Surrogate-model predictions

* L12 HfIr<sub>3</sub>(111)/rhombohedral As(0001): ML-estimated r²SCAN+rVV10 work of separation W<sub>sep</sub> 2.38 J/m^2
* Pm-3m ScAl3(111) on Pnma Ni2Si(001): ML-estimated r²SCAN+rVV10 work of separation W<sub>sep</sub> 3.24 J/m^2
* tetragonal Y<sub>2</sub>BiO<sub>2</sub>(001)/cubic RuAl(100): ML-estimated r²SCAN+rVV10 work of separation W<sub>sep</sub> 3.28 J/m^2
* Fd-3m C(110) on Pnma LaLuO3(001): ML-estimated r²SCAN+rVV10 work of separation W<sub>sep</sub> 2.53 J/m^2
* cubic SrO(100)/cubic ZnS(100): ML-estimated r²SCAN+rVV10 work of separation W<sub>sep</sub> 1.16 J/m^2
* α-GaGeTe(0001)/orthorhombic Ba<sub>2</sub>ZnBi<sub>2</sub>(110): ML-estimated r²SCAN+rVV10 work of separation W<sub>sep</sub> 0.35 J/m^2
* Fm-3m BaO(100) on Pmc21 AlInN2(010) [wurtzite (10-10)]: ML-estimated r²SCAN+rVV10 work of separation W<sub>sep</sub> 1.07 J/m^2
* P4/mmm Sr2Nb5O9(001) on Pnma SrCaGe(001): ML-estimated r²SCAN+rVV10 (remark: this method failed a lab check: work of separation) work of separation W<sub>sep</sub> 1.53 J/m^2
* Fd-3m YIr2(111) on F-43m ZnS(110): ML-estimated r²SCAN+rVV10 (remark: this method failed a lab check: work of separation) work of separation W<sub>sep</sub> 1.98 J/m^2
* cubic ZrMo<sub>2</sub>(111)/cubic Mg<sub>2</sub>Ge(111): ML-estimated r²SCAN+rVV10 (remark: this method failed a lab check: work of separation) work of separation W<sub>sep</sub> 2.55 J/m^2
* tetragonal Ca<sub>2</sub>ZnN<sub>2</sub>(110)/monoclinic MgV<sub>2</sub>O<sub>6</sub>(001): ML-estimated r²SCAN+rVV10 work of separation W<sub>sep</sub> 1.41 J/m^2
* orthorhombic Ru<sub>2</sub>Si(010)/chalcopyrite CuBS<sub>2</sub>(101): ML-estimated r²SCAN+rVV10 (remark: this method failed a lab check: work of separation) work of separation W<sub>sep</sub> 2.1 J/m^2